The numbers that follow are not calculations or measurements: all are machine-learned estimates of what the specified method would give. Some random noise has been added.

The estimated HSE06 hybrid DFT data give the incremental binding energy (separate cluster and interstitial minus the combined complex, all neutral) for one niobium atom in an interstitial position trapped by the Si3V complex in germanium as about 3.4 eV.
Estimated binding energy of the complex (neutral defects, energy cost of separating the pair) for the Au–Zr complex (Au(i)–Zr(Ge)) in Ge (estimated HSE06 hybrid DFT): about 2.6 eV.
System: In at the Si position complexed with Na at the Si position in zincblende SiGe (ordered alloy); functional: estimated HSE06 hybrid DFT; Eb for neutral defects (energy cost of separating the pair): 0.6 eV.
Checked the estimated HSE06 hybrid DFT E_bind (positive means attraction) for neutral defects for the Y-Co pair (YSi–CoSi) in zinc-blende SiGe (compositionally ordered alloy) and got 0.9 eV.
Property: binding energy (positive if they attract) (between neutral defects); system: the complex formed by nitrogen at a substitutional site and tellurium at a substitutional site in germanium; estimated HSE06 hybrid DFT value: 1.8 eV.
The short answer is that the estimated HSE06 hybrid DFT binding energy (positive if they attract) (between neutral defects) for Sc replacing Ge adjacent to In replacing Ge in zinc blende Si₀.₅Ge₀.₅ (ordered alloy) is about 0.5 eV.
For an extra zirconium atom between lattice sites trapped by a dopant-vacancy complex of composition GeV in Si (silicon), we find the estimated HSE06 hybrid DFT interstitial binding energy (relative to the existing neutral cluster and a distant neutral interstitial, positive if bound) to be 3.60 eV.
The binding energy (positive if they attract) (between neutral defects) obtained with estimated HSE06 hybrid DFT for a hafnium–ruthenium defect pair (Hf$_\text{i}$–Ru$_\text{i}$) in silicon-I is about 1.3 eV.
If you need the binding energy for neutral pair from neutral constituents (energy cost of separating the pair) for a carbon–ruthenium defect pair (C_Si–Ru_i) in zinc blende SiGe (compositionally ordered alloy), estimated HSE06 hybrid DFT gives 0.49 eV.
For the vacancy-centred Si2Al2V cluster in Ge, the total binding energy (energy released on assembling the neutral cluster from isolated neutral defects) at the estimated HSE06 hybrid DFT level of theory is 1.0 eV.
Estimated HSE06 hybrid DFT puts the binding energy for neutral pair from neutral constituents (energy cost of separating the pair) for an interstitial nickel atom adjacent to an interstitial chromium atom in α-Ge at about 0.78 eV.
Estimated HSE06 hybrid DFT puts the E$_b$ (positive means attraction) for neutral defects for the Nb-Se pair (Nb$_{\mathrm{i}}$–Se$_{\mathrm{Ge}}$) in diamond-cubic germanium (Fd-3m) at about 1.31 eV.
